# Predictions of a model fitted to DFT for possibly hypothetical materials (not first-principles results)

Within ML-r2SCAN+rVV10, the (130) surface plane of CsZnNpTe3 (space group Cmcm, No. 63) (from the bulk band edges) is found to have an ionization energy of 4.1 eV. The (120) surface plane of KTP-type RbSc(AsO4)F (from the bulk band edges) was studied in ML-r2SCAN meta-GGA, where its ionization energy equals 7.3 eV. The (010) surface of Ac2HPO2 (space group Pbcm) (from the bulk band edges) was studied in ML-r2SCAN meta-GGA, where its ionization energy equals 3.2 eV. The (3-2-12) surface plane of SiO2 (silicon dioxide) (space group R-3, No. 148) (from the bulk band edges) was studied in ML-HSE06 hybrid DFT, where its ionization energy equals 10.1 eV.